Neural-network predictions for possibly hypothetical materials (not simulated directly).

At the ML-r²SCAN+rVV10 level, loellingite FeAs$_{2}$ (010) deposited on orthorhombic BeSiN$_{2}$ (100) shows an interface dipole (ID) of 0.14 eV.